Estimated by a model fitted to DFT

When the Si-on-O substitution in the first coordination shell of Al at a site normally held by Ga in beta-Ga2O3 is calculated with surrogate HSE06, the binding energy with the Fermi level at the conduction band's bottom is -0.27 eV. When La on Si's site next to Si on N's site in β-Si3N4 is calculated with estimated HSE06 (remark: shallow levels aren't counted), the transition level below conduction band (+2/+1) is 4.03 eV. We ran estimated HSE06 on a single H interstitial in the first coordination shell of Li occupying one Hf site in o-HfO2 (Pca21) (remark: shallow levels aren't counted) and found that its thermodynamic -2/-4 level above the valence band is 4.81 eV. We ran surrogate HSE06 on substitutional Li on the Sc sublattice next to a H atom at an interstitial site in C-type Sc2O3 and found that its pair binding energy at total charge -3 is -0.41 eV. We ran ML-HSE06 on an Y_Sn substitution beside Mg at a Sn site in rutile SnO2 (remark: shallow levels aren't counted) and found that its location of ε(-1/-2) above the valence band edge is 1.69 eV. We ran ML-estimated HSE06 on one Cu atom in an interstitial position immediately neighbouring Ga at a site normally held by O in alpha-Al2O3 (R-3c) and found that its energy gain upon Ga_O(-1) + Cu_i(+1) → Ga_O–Cu_i(0) is 1.43 eV. We ran ML-estimated r2SCAN on the Re interstitial [0] in YF3 (Pnma) (orthorhombic) and found that its migration barrier is 1.31 eV. When W_Ge with a neighbouring V_Ge in charge state +2 in Ge (diamond-cubic) is calculated with ML-HSE06, the rate-limiting migration barrier is 1.8 eV. We ran ML-predicted HSE06 on Ag substituting for Si directly beside Ni at an interstitial site in silicon (remark: shallow levels aren't counted) and found that its transition level above valence band (0/-1) is 0.69 eV. When a Ga atom occupying a Sn site next to Sr in place of one Sn atom in alpha-SnO (P4/nmm) is calculated with ML-HSE06, the complex binding energy, Ga_Sn(+1) + Sr_Sn(0) → Ga_Sn–Sr_Sn(+1) is 0.13 eV. We ran ML-HSE06 on As on the Ge sublattice with an extra Cu atom between lattice sites as its nearest neighbour in tetragonal GeO2 (remark: shallow levels aren't counted) and found that its transition level for +3/+2 relative to the VBM is 1.36 eV. When the Li_i-Ni_i complex in wurtzite GaN (P63mc) is calculated with estimated HSE06, the neutral binding energy is 0.22 eV.